Machine-learning estimates, not calculations

Calculations on the cubic Nb(110)/tetragonal Si3Ge(112) [diamond structure (110)] interface with surrogate r2SCAN+rVV10 (remark: this method failed a lab check: work of separation) yield an ideal work of separation of 3.63 J m⁻².
With surrogate r2SCAN+rVV10, we obtain for the hexagonal Nd(0001)/tetragonal NbBO4(100) interface (remark: this method failed a lab check: work of separation) an ideal work of separation of 2.55 J m⁻².